Within an ML model of a learned potential, amorphous As39Si11Ge7Se43 is found to have a density of 3.95 g/cm³.
Within an ML model of a learned potential, a-Te$_{0.41}$Se$_{0.41}$As$_{0.14}$Ge$_{0.04}$ is found to have a density of 4.90 g/cm³.
Within an ML model of a learned potential, amorphous silicon titanium oxynitride (Si$_{0.78}$Ti$_{0.22}$O$_{1.15}$N$_{0.567}$) is found to have a density of 2.81 g/cm³.
amorphous silicon aluminum tantalum oxynitride (Si$_{0.59}$Al$_{0.24}$Ta$_{0.17}$O$_{1.766}$N$_{0.133}$) was studied in an ML model of a learned potential, where its density equals 3.28 g/cm³.
Within an ML model of a learned potential, a-Te$_{0.67}$Si$_{0.33}$ is found to have a density of 4.24 g/cm³.
Within an ML model of a learned potential, a-Sc$_{0.38}$Si$_{0.27}$Al$_{0.24}$Ti$_{0.11}$O$_{1.69}$ is found to have a density of 3.12 g/cm³.
Within an ML model of a learned potential, amorphous As18Se69S13 is found to have a density of 3.89 g/cm³.
a-Se$_{0.4}$Te$_{0.31}$Ge$_{0.16}$Si$_{0.13}$ was studied in an ML model of a learned potential, where its density equals 4.21 g/cm³.
Within an ML model of a learned potential, amorphous Si50Y44Al6 oxynitride with 10% N is found to have a density of 3.79 g/cm³.
Within an ML model of a learned potential, a-Te$_{0.6}$As$_{0.27}$Ge$_{0.13}$ is found to have a density of 5.27 g/cm³.
Within an ML model of a learned potential, amorphous S58Y33Ti9 oxynitride with 15% N is found to have a density of 3.82 g/cm³.
Within an ML model of a learned potential, amorphous LaSiScOx (La:Si:Sc = 38:31:31) is found to have a density of 4.56 g/cm³.